Within ML-HSE06+D3, C₄H₂ClF₆N₃O in P-1, no. 2 is found to have a formation energy from the elements of -0.8 eV atom⁻¹.
In₆Pt₄Y in I-42m, no. 121 was studied in ML-r2SCANh, where its formation energy from the elements equals -0.8 eV atom⁻¹.
Within ML-r2SCAN, ZnRhTi in Cmcm, no. 63 is found to have a formation energy from the elements of -0.6 eV atom⁻¹.
Au₃RhPd₁₃Cu₃ in P2/m, no. 10 was studied in ML-r2SCAN, where its formation energy from the elements equals 0.0 eV atom⁻¹.
Within ML-r2SCAN+U, CuAl₂MgO₆ in P2₁/c, no. 14 is found to have a formation energy from the elements of -2.4 eV atom⁻¹.
Within ML-r2SCAN, Pt₂Pd₂Fe₂GaZr in I-43m, no. 217 is found to have a formation energy from the elements of -0.5 eV atom⁻¹.
CeTeSn in F-43m, no. 216 was studied in ML-r2SCAN, where its formation energy from the elements equals -1.1 eV atom⁻¹.
Within ML-r2SCAN, CrMg9Al2 in P4/mmm is found to have a formation energy from the elements of 0.0 eV atom⁻¹.
Hg₂SrI₂F₁₂ in I-4, no. 82 was studied in ML-r2SCAN+rVV10, where its formation energy from the elements equals -2.0 eV atom⁻¹.
Within ML-r2SCAN, Mn₂CrAsN in I-42m, no. 121 is found to have a formation energy from the elements of -0.5 eV atom⁻¹.
Within ML-r2SCAN, Fe₄TaSi in Cmc2₁, no. 36 is found to have a formation energy from the elements of -0.2 eV atom⁻¹.
Ba₂B₂NbSb₅ in C2, no. 5 was studied in ML-r2SCAN, where its formation energy from the elements equals -0.5 eV atom⁻¹.